# ML estimates (not simulated directly)

With ML-r2SCAN, we obtain for ZnCuRu2 (R-3m) a ratio of bulk modulus to shear modulus of 2.73.